Surrogate-model predictions

TiB(210) [Pnma] deposited on Au2O3(110) [Fdd2]
functional: ML-r2SCAN+rVV10
remark: this method failed a lab check: work of separation
work of separation W_sep: 5.86 J/m^2

Bi(0001) [R-3m] deposited on NiSi2(110) [Fm-3m]
functional: ML-r2SCAN+rVV10
work of separation W_sep: 0.65 J/m^2

Cmcm LaRh(010) on Fd-3m Fe3O4(100)
functional: ML-r2SCAN+rVV10
work of separation W_sep: 2.12 J/m^2

Cmcm NiB(010) on P3121 BaZnO2(01-12)
functional: ML-r2SCAN+rVV10
remark: this method failed a lab check: work of separation
work of separation W_sep: 1.18 J/m^2